Approximate values from a learned model for known or invented materials (not simulated directly)

[ML-DFT (r2SCAN)] HfZr2Zn3W3O18 in P2, (30-1) surface: ionization energy = 7.4 eV
[ML-DFT (r2SCAN)] Al3Cr7Te16 in R3m: shear modulus = 20 GPa
[ML-HSE06 + spin-orbit coupling] junction between Hg0.375Mg0.625S0.8125Se0.1875 and InxGa1−xAs (x = 0.3125), strained to GaAs (001) (remark: this method failed a lab check): hole barrier from the first layer into the second = -1.4 eV
[an ML model of the study of a defect (r2SCAN, against HSE06's band edges)] magnesium orthovanadate in Cmce, manganese-on-vanadium substitution (remark: further charges may be stable): defect's formation energy in mid-gap, under the growth that favours it = 1.2 eV
[ML-DFT (r2SCAN)] iridium in Fm-3m, dilute solid solution of magnesium: heat of solution from its element = -0.8 eV
[ML-r2SCAN+rVV10 with HSE06 band edges] InGa2Sb3 in Cc, Sb vacancy (remark: further charges may be stable): transition level above valence band (0/-1) = 0.2 eV
[ML-DFT (r2SCAN)] Sc4Nb4Zn12CuOs4Pt15 in P4/m: shear modulus = 80 GPa
[ML-DFT (r2SCAN)] BaNi/a-ZrO2 (remark: a learned potential made the glass): unrelaxed work of separation = 2.4 J/m²
[ML-r2SCAN+rVV10 with HSE06 band edges] AgAlO2(10-10)/Sr3As4(010) heterojunction: valence offset (film less substrate) = -2.1 eV
[ML-r2SCAN+rVV10] Ti-Nb-Al-Si-O glass (cation ratio Ti:Nb:Al:Si = 36:33:18:13) (remark: a learned potential made the glass): density = 3.8 g/cm³
[ML-r2SCAN+U] ZnFe3(P2O7)2 in P21/c, at 300 K: isotopically pure lattice thermal conductivity = 2.2 W/(m K)
[ML-DFT (r2SCAN)] ditantalum carbide in P-3m1, (0001) face: surface energy = 3.0 J/m2